Machine-learning estimates, not calculations

| crystal | theory | remark | work of separation [J/m²] |
|---|---|---|---|
| I4/m Nb21S8(100) on P63/mmc Zr(0001) | ML-estimated r²SCAN+rVV10 | - | 3.6 |
| La (111) on top of AlPO4 (10−12) (berlinite type) | ML-estimated r²SCAN+rVV10 | this method failed a lab check: a work of adhesion's change between two substrates | 1.73 |
| Pm-3m SrHg(100) on P63mc InN(10-10) | ML-estimated r²SCAN+rVV10 | this method failed a lab check: work of separation | 1.88 |
| Ba3Nb2O8 (01-12) grown on Mg2Sn (110) | ML-estimated r²SCAN+rVV10 | - | 0.76 |
| NbGa3 (001) grown on PrAlO3 (01-12) | ML-estimated r²SCAN+rVV10 | this method failed a lab check: work of separation | 1.44 |
| Mo3Si (100) grown on Nb5Se4 (110) | ML-estimated r²SCAN+rVV10 | - | 2.14 |
| TaS2 (0001) grown on PdHg (110) | ML-estimated r²SCAN+rVV10 | - | 1 |
| I4/mcm Hf2Ge(101) on P63/mmc AlTi4N3(0001) | ML-estimated r²SCAN+rVV10 | - | 3.78 |
| Zr5Te4 (110) grown on Ca2Si (001) | ML-estimated r²SCAN+rVV10 | this method failed a lab check: work of separation | 1.33 |
| ThSiO4 (110) grown on PbSe (100) | ML-estimated r²SCAN+rVV10 | - | 0.59 |
| MgB2 (10-10) grown on BaGeF6 (01-12) | ML-estimated r²SCAN+rVV10 | this method failed a lab check: work of separation | 1.07 |
| PdTe (0001) grown on RbSmSe2 (0001) | ML-estimated r²SCAN+rVV10 | this method failed a lab check: work of separation | 0.48 |